# Predictions of a model fitted to DFT

Ni1 Sc4 Sn2 Y2 (space group P6<sub>3</sub>/mmc, #194) by ML-r2SCAN → shear modulus G 40.3 GPa
a-Se-Sb-Ta (20 at.% Sb and 7 at.% Ta, balance Se) by ML-r²SCAN with HSE06's shift (remark: a learned potential made the glass; this method failed a lab check) → predicted band gap energy by the Tauc method 1.27 eV
Ca2Zn2Sn (space group Immm), (001) surface by ML-r2SCAN → E<sub>surf</sub> 0.70 J m-2
W (space group Pm-3n), dilute Mn solute by ML-r2SCAN → enthalpy of solution from the pure element 0.48 eV